Estimates, from a fitted model

Each compound, then its ML-estimated lattice thermal conductivity [W/(m K)]
As$_{2}$BeRb$_{4}$, 0.69
Cu$_{2}$Ga$_{0.28}$Ge$_{0.72}$Se$_{3}$, 2.3
SnZnBAs$_{3}$, 9
barium cadmium antimonide (Ba$_{2}$CdSb$_{2}$), 0.79
BaInCuSe3, 0.9
Ge2PtS, 7.0
Ba$_{5}$In$_{2}$Sn$_{6}$ intermetallic, 0.9
manganese zinc telluride (MnZn$_{3}$Te$_{4}$), 5.4
Ga$_{0.04}$Cu$_{2}$Se$_{3}$Ge$_{0.96}$, 2.2
MgZrNi2Sb2, 3.5
Mg$_{0.6}$SrIn$_{1.4}$ intermetallic, 1.6
holmium indium silicide (HoInSi$_{2}$), 4.1
aluminum chromium carbide (Al$_{2}$Cr$_{2}$C$_{3}$), 22
ruthenium iridium oxide (Ru$_{0.83}$Ir$_{0.17}$O$_{2}$), 46
GaGeBi$_{3}$Te$_{7}$, 0.46
La0.034Ce0.136Co4Sb11.64, 5.6
PtSi$_{0.9}$B$_{0.1}$, 2.5
tantalum nickel phosphide (Ta$_{0.7}$Ni$_{8.3}$P$_{4}$) (space group I4/m, tetragonal), 2.7
Pr0.35Sr3.65Ge3, 1.1
Eu10In4Sb13, 0.9
MgSn$_{4}$Fe intermetallic (space group I4/mcm, tetragonal), 1.9
FeSi$_{0.93}$Sb$_{0.07}$, 9
Bi$_{3}$SbGeS$_{7}$, 0.71
calcium gallium antimonide (Ca$_{5}$Ga$_{2}$Sb$_{6}$), 1.2